LaYHfPdAu6 (No. 62)
functional: ML-DFT (r2SCAN)
ΔH_f: -0.76 eV atom⁻¹

Ga21In14.1W3.1O61.8 glass
functional: ML-DFT (r2SCAN)
remark: a learned potential made the glass
ε_s: 13.8

Mg3Al2N4 (C2/c), interstitial Cu
functional: an ML model of the study of a defect (r2SCAN, against HSE06's band edges, with one trapped carrier's self-interaction removed)
remark: further charges may be stable
ΔH_f of the defect at E_F = E_VBM + E_g/2 in its most favorable growth limit: 2.70 eV

P-3m1 Nd2O2Se(01-11) on P-43m Cu3VS4(110)
functional: ML-r2SCAN+rVV10 with HSE06 band edges
remark: 4f levels left out
VBO (Nd2O2Se − Cu3VS4): -0.20 eV

In2Cu2Bi (No. 127)
functional: ML-DFT (r2SCAN)
ΔH_f: 0.11 eV atom⁻¹

Al27.2Ba16O56.8 glass
functional: ML-r2SCAN+rVV10
remark: a learned potential made the glass
density: 4.08 g/cc

Ca2IrCu (No. 160)
functional: ML-DFT (r2SCAN)
resistivity ρ at 300 K: 15.2 micro-ohm cm

Ca2Dy2Zn6NiGe9(0 1 0) (No. 38)
functional: ML-DFT (r2SCAN)
WF: 4.11 eV

Sn27.2Ga3.7Si3.1O66 glass
functional: ML-r2SCAN+rVV10
remark: a learned potential made the glass
Young's modulus of elasticity: 121 GPa

Ni11IrTa6Te12 (Cm), (001) surface
functional: ML-r2SCAN+rVV10
WF: 4.46 eV

AgCu3S2 (No. 72), at 300 K
functional: ML-DFT (r2SCAN)
k_L (no isotope scattering): 0.87 W/m·K

LiAgCu2HfTe2S2 (No. 35)
functional: ML-hybrid DFT (HSE06)
predicted band gap E_g: 2.17 eV